However they are worded, all statements below give machine-learned estimates of the named method's results, not calculations or measurements. Some random noise has been added.

The estimated r2SCAN segregation energy (dopant energy at the best interface site minus that inside the semiconductor) for an extra chromium atom between lattice sites at the interface of Si (111) with an overlayer of PtGe (MnP type) (remark: an idealized interface) is about -1.7 eV.
What does estimated HSE06 give for the binding energy (positive if they attract) (between neutral defects) of a defect pair of a substitutional ruthenium dopant and gold at an interstitial site in diamond-cubic germanium? about 1.3 eV.
Property: dopant segregation energy (best interface site relative to the semiconductor interior, negative if the interface is preferred); system: substitutional nitrogen at the junction of Er (hcp) and Si (001) (remark: an idealized interface); estimated r2SCAN value: about -3.0 eV.
Note that the estimated HSE06 stepwise interstitial binding energy for a single chlorine interstitial added to the Si4V cluster in diamond-cubic germanium (remark: all defects neutral) is about 2.8 eV.
For reference, the estimated r²SCAN+rVV10 impurity-modified work of separation for the K (110)/LaB6 (111) (calcium hexaboride type) boundary decorated with 9.4e14 hydrogen atoms per square centimetre (remark: this method has passed no lab check, and failed one on pairs that react) is about 1.0 J/m^2.
For nickel on the Mo sublattice and an adsorbed aluminum atom on neighbouring sites in monolayer MoSe2, the pair dissociation energy (energy needed to split the neutral pair into isolated neutral defects) at the estimated HSE06 level of theory is 3.28 eV.
Estimated HSE06 puts the E_bind for neutral pair from neutral constituents (> 0 is attractive) for Mn at an interstitial site adjacent to W at an interstitial site (Mnᵢ–Wᵢ) in zincblende Si₀.₅Ge₀.₅ (an ordered alloy) at about 0.5 eV.
